Surrogate-model predictions

Fm-3m Co2FeAl(110) on R3m BaTiO3(11-20) by ML-estimated r²SCAN+rVV10 (remark: this method failed a lab check: work of separation) → work of separation 1.37 J/m^2
Nd (0001) grown on Mo (110) by ML-estimated r²SCAN+rVV10 → work of separation 3.27 J/m^2
Fd-3m Si(110) on Pn-3m Ag2O(110) by ML-estimated r²SCAN+rVV10 → work of separation 3.71 J/m^2
Cu₃Al (100) grown on Si (111) by ML-estimated r²SCAN+rVV10 (remark: this method failed a lab check: work of separation) → work of separation 2.7 J/m^2
YSb (100) grown on Mg (0001) by ML-estimated r²SCAN+rVV10 → work of separation 0.94 J/m^2
Fddd TiGe2(111) on P-3m1 Ni2In3(0001) by ML-estimated r²SCAN+rVV10 → work of separation 1.98 J/m^2
Pnma NiGe(001) on Pm-3m ZrRu(110) by ML-estimated r²SCAN+rVV10 → work of separation 3.51 J/m^2
Sn (110) grown on VH₂ (111) by ML-estimated r²SCAN+rVV10 → work of separation 1.18 J/m^2
P-62m TaN(10-11) on P63/mcm Ti5Si3(10-10) by ML-estimated r²SCAN+rVV10 → work of separation 4 J/m^2
CaSO₄ (100) grown on La₂O₂S (0001) by ML-estimated r²SCAN+rVV10 → work of separation 0.58 J/m^2
P21/m MoTe2(001) on Pnma IrSi(010) by ML-estimated r²SCAN+rVV10 → work of separation 1.29 J/m^2
Cmcm Pd3Te2(021) on P4/nmm PaAs2(001) by ML-estimated r²SCAN+rVV10 → work of separation 1.48 J/m^2
Pm-3m PrB6(111) on R-3 CaSnF6(01-12) by ML-estimated r²SCAN+rVV10 (remark: this method failed a lab check: work of separation) → work of separation 0.88 J/m^2
Fd-3m LuRh2(100) on Fm-3m AgBr(100) by ML-estimated r²SCAN+rVV10 (remark: this method failed a lab check: work of separation) → work of separation 2.01 J/m^2
CoPt (100) grown on Pd₄S (001) by ML-estimated r²SCAN+rVV10 → work of separation 3.92 J/m^2
Pt₆Si₅ (001) grown on TiH₂ (112) by ML-estimated r²SCAN+rVV10 → work of separation 2.53 J/m^2